formula & functional & remark & result \\
\hline
junction between GaAs$_{0.9375}$Sb$_{0.0625}$ and In$_{0.1875}$Al$_{0.8125}$As, coherently strained to (110)-oriented Ge & ML-HSE06 + SOC & this method failed a lab check & hole barrier from GaAs$_{0.9375}$Sb$_{0.0625}$ into In$_{0.1875}$Al$_{0.8125}$As 0.49 eV \\
junction between Al$_{0.1875}$Ga$_{0.8125}$P$_{0.5625}$Sb$_{0.4375}$ and InAs$_{0.375}$P$_{0.625}$, coherently strained to (001)-oriented GaSb & ML-HSE06 + SOC & this method failed a lab check & hole barrier from Al$_{0.1875}$Ga$_{0.8125}$P$_{0.5625}$Sb$_{0.4375}$ into InAs$_{0.375}$P$_{0.625}$ 0.47 eV \\
junction between ZnSe and In$_{0.375}$Ga$_{0.625}$As$_{0.25}$P$_{0.75}$, coherently strained to (001)-oriented GaAs & ML-HSE06 + SOC & this method failed a lab check & hole barrier from ZnSe into In$_{0.375}$Ga$_{0.625}$As$_{0.25}$P$_{0.75}$ -0.57 eV \\
junction between In$_{0.0625}$Al$_{0.6875}$Ga$_{0.25}$Sb and Al$_{0.0625}$Ga$_{0.9375}$As$_{0.3125}$Sb$_{0.6875}$, coherently strained to (001)-oriented AlAs$_{0.1875}$Sb$_{0.8125}$ & ML-HSE06 + SOC & this method failed a lab check & hole barrier from In$_{0.0625}$Al$_{0.6875}$Ga$_{0.25}$Sb into Al$_{0.0625}$Ga$_{0.9375}$As$_{0.3125}$Sb$_{0.6875}$ -0.14 eV \\